Estimates, from a fitted model

For each compound: ML-estimated band gap [eV]; ML-estimated formation enthalpy [eV/at.]; ML-estimated characteristic Debye temperature [K]; ML-estimated atomic volume [Å³]
Cu2ZnFe0.95Mg0.05Se4 (#82) | 0.88 -0.45 240 21.4
GaAs0.99Bi0.01 | 1.29 -0.40 338 22.8
K3.84Rb0.16CuSn2O7 | 2.32 -1.75 334 16.74
LaIO4 | 4.15 -1.98 288 15.78
AgZnInS3 | 2.25 -0.68 238 22.7
SnH5CI0.88Br2.12N2 | 2.15 -0.37 155 18.48
Li1.2Cs4.8AsS5I | 2.62 -1.23 141 35.5
Ge2TeO4 | 3.59 -1.53 316 15.93
Cu2ZnSn0.41Si0.59S4 (I-4) | 2.15 -0.66 333 18.89
Nb6VAs3O25 | 3.16 -2.36 454 13.52
Y5Ga2Fe6Cl3O18 | 1.94 -2.57 439 13.27
BaN2Ti | 1.64 -1.48 381 16.19
Na2CdTiSe4 | 1.75 -1.09 189 25.3
Mg3B50C7.84O0.16 | 2.62 -0.18 1259 7.62
Eu3Ag2Si2S8 | 2.32 -1.42 243 22.7
Cd0.08In0.92Te0.04As0.96 | 0.55 -0.27 233 28.0
Se0.45S0.55 (#152) | 2.22 0.00 153 26.4
La3Sb5O12 | 3.31 -2.39 293 17.16
Ni2P2Se7 (Imma) | 1.10 -0.27 185 21.9
Ni0.2Si0.8C | 1.61 -0.14 839 10.51
K6Ta3.3V0.7S22 | 1.81 -0.97 195 25.2
BaCu0.5Tl0.5SbSe3 | 1.31 -0.96 176 29.3
RbZn4In5Te12 | 1.54 -0.53 166 33.1
Mo0.26W0.74S0.99Se1.01 | 1.77 -0.79 263 18.94